Output of a DFT surrogate for possibly hypothetical materials (not simulated directly).

Mg2In [C2/m] was studied in ML-r²SCAN, where its bulk modulus equals 44.4 GPa.
WLi<sub>2</sub>N<sub>2</sub> (0001) [P6<sub>3</sub>/mmc] was studied in ML-r²SCAN, where its ionization energy equals 2.37 eV.
Within ML-r²SCAN, TiHgSb<sub>2</sub> [Pna2<sub>1</sub>] is found to have a mean lattice thermal conductivity with one isotope of each element at 300 K by the Boltzmann equation in r2SCAN of 0.97 W/(m K).
Within ML-HSE06 on a learned potential's paths, Sr migration by the vacancy mechanism in Sr4ZrTi3O12 [R3] (charge: 2, path: the easiest) is found to have a migration barrier of 3.18 eV.